Q: What does ML-r²SCAN with HSE06 band edges give for a ZrCr$_2$/SiGe(100) Schottky junction (remark: this method failed a lab check)?
A: The φ$_{Bn}$ is 0.52 eV.